Estimates from a network trained on simulations for possibly hypothetical materials (not simulated directly):

* hexagonal Sr8Mn20AlV3 [P6_3mc]: ML-r²SCAN reflectance (633 nm) 50.8 %
* tetragonal Ti4FeCo [P4/mmm]: ML-r²SCAN permittivity at 633 nm (ε2) 27.6
* orthorhombic KO3 [Pna2_1], barium incorporated on the potassium sublattice (Ba_K), at the chemical potential limit most favorable to the defect: ML-r2SCAN with HSE06 band edges (remark: further charges may be stable) formation energy with Fermi level at valence band top (charge 0) 1.34 eV
* orthorhombic TaOF3 [P2_12_12_1]: ML-r²SCAN size of hydrostatic d 0.00 pC/N